Estimates for ideal, clean interfaces

ML-estimated r²SCAN+rVV10 run on Fm-3m TbAs(100) on P63/mmc Tc(0001) finished: work of separation = 2.49 J/m²
ML-estimated r²SCAN+rVV10 run on Fm-3m ScB12(100) on Fm-3m LiCl(100) (remark: this method failed a lab check: work of separation) finished: work of separation = 0.52 J/m²
ML-estimated r²SCAN+rVV10 run on PtSe2(0001) [P-3m1] grown on MoSi2(001) [I4/mmm] finished: work of separation = 0.92 J/m²
ML-estimated r²SCAN+rVV10 run on GeTe(100) [Fm-3m] grown on Ca3SnO(100) [Pm-3m] finished: work of separation = 0.97 J/m²
ML-estimated r²SCAN+rVV10 run on P63/mmc Ti(10-11) on P6/mmm TiB2(0001) finished: work of separation = 8.2 J/m²
ML-estimated r²SCAN+rVV10 run on Mg(10-11) [P6_3/mmc] grown on NbRuSb(110) [F-43m] (remark: this method failed a lab check: work of separation) finished: work of separation = 2.06 J/m²
ML-estimated r²SCAN+rVV10 run on ScB2(11-20) [P6/mmm] grown on KBrO3(11-20) [R3m] (remark: this method failed a lab check: work of separation) finished: work of separation = 3.7 J/m²
ML-estimated r²SCAN+rVV10 run on P6/mmm ThNi2(10-11) on Fm-3m Ag(100) finished: work of separation = 2.19 J/m²
ML-estimated r²SCAN+rVV10 run on Ti2GaC(0001) [P6_3/mmc] grown on PdGe(011) [Pnma] finished: work of separation = 3.62 J/m²
ML-estimated r²SCAN+rVV10 run on SrGd2O4(001) [Pnma] grown on ScAlN2(110) [Pmc2_1] [wurtzite (10-10)] finished: work of separation = 1.69 J/m²
ML-estimated r²SCAN+rVV10 run on I4/mmm La2BiO2(101) on Pnma BaCl2(001) (remark: this method failed a lab check: work of separation) finished: work of separation = 0.63 J/m²
ML-estimated r²SCAN+rVV10 run on Pnma Ru4Si3(010) on P-3m1 Ni2In3(10-10) finished: work of separation = 2.91 J/m²